Estimated by a model fitted to DFT

4H-silicon carbide, complex of a substitutional B impurity at the C site and a substitutional Zn impurity at the Si site (B_C–Zn_Si) by estimated HSE06 hybrid DFT (remark: shallow levels aren't counted) => (-/2-) level relative to the valence band maximum 1.79 eV
WC-type tantalum nitride in P6̄m2, vacancy-mediated Al diffusion on the N sublattice by ML-r2SCAN meta-GGA => migration barrier 5.13 eV
monoclinic zirconia in P2₁/c, complex of a substitutional Ag impurity at the Zr site and a substitutional N impurity at the O site (Ag_Zr–N_O) by ML-estimated HSE06 hybrid DFT => pairing energy for (Ag_Zr-N_O)[2-] from Ag_Zr[-] + N_O[-] (energy cost of separating the pair) 1.35 eV
c-boron nitride, complex of a substitutional F impurity at the N site and a substitutional S impurity at the N site (F_N–S_N) by estimated HSE06 hybrid DFT => pairing energy for neutral pair from neutral constituents (energy cost of separating the pair) 1.75 eV